Properties predicted by machine learning for materials that may not exist:

We ran ML-HSE06 on the Ca_Sc defect in GaScCa2O5 (Ima2) (remark: further charges may be stable) and found that its donor level (+/0) above E_v is 0.04 eV.
When the Al_Zn defect in Zn3MgS4 (P-43m) is calculated with ML-r²SCAN with HSE06 band edges (remark: further charges may be stable), the donor level (+/0) above E_v is 3.53 eV.
We ran ML-r²SCAN with HSE06 band edges on Se on O's site in La2MgTiO6 (P21/c) (remark: further charges may be stable) and found that its donor level (+/0) above E_v is 1.57 eV.
When the S_N defect in V3TaCa2Sr6N12 (P1) is calculated with ML-r²SCAN with HSE06 band edges (remark: further charges may be stable), the donor level (+/0) above E_v is 2.06 eV.
When the I_i defect in GeNI (P4/nmm) is calculated with ML-HSE06 (remark: further charges may be stable), the donor level (+/0) above E_v is 0.98 eV.
We ran ML-r²SCAN with HSE06 band edges on interstitial O in Tm2W3O12 (Pbcn) (remark: further charges may be stable; 4f levels left out) and found that its donor level (+/0) above E_v is 0.96 eV.
When the As_B defect in B4As3P (P-43m) is calculated with ML-r²SCAN+rVV10 with HSE06 band edges (remark: further charges may be stable), the donor level (+/0) above E_v is 1.25 eV.
When the Al_Zn defect in zinc metatitanate (R-3) is calculated with ML-r²SCAN with HSE06 band edges (remark: further charges may be stable), the donor level (+/0) above E_v is 4.03 eV.
We ran ML-HSE06 on the Sr_Ag defect in cubic spinel In5AgS8 (F-43m) (remark: further charges may be stable) and found that its donor level (+/0) above E_v is 0.90 eV.
When the Sr_Ag defect in Ag3SbSe2S2 (C2) is calculated with ML-HSE06 (remark: further charges may be stable), the donor level (+/0) above E_v is 1.07 eV.
When the O_i defect in yttrium orthovanadate (I41/amd) is calculated with ML-HSE06 (remark: further charges may be stable), the donor level (+/0) above E_v is 1.03 eV.
When the F_S defect in GeSeS (P21/c) is calculated with ML-HSE06 (remark: further charges may be stable), the donor level (+/0) above E_v is 1.34 eV.
When C on N's site in BN (F-43m) is calculated with ML-HSE06 (remark: further charges may be stable), the donor level (+/0) above E_v is 0.17 eV.
When the Er_Ca defect in Ca5SrO6 (C2/m) is calculated with ML-r²SCAN with HSE06 band edges (remark: further charges may be stable; 4f levels left out), the donor level (+/0) above E_v is 5.20 eV.
We ran ML-HSE06 on the I_i defect in strontium hydroxide iodide (Pnma) (remark: further charges may be stable) and found that its donor level (+/0) above E_v is 1.90 eV.
When the O_N defect in Al7InN8 (Cm) is calculated with ML-HSE06 (remark: further charges may be stable), the donor level (+/0) above E_v is 4.27 eV.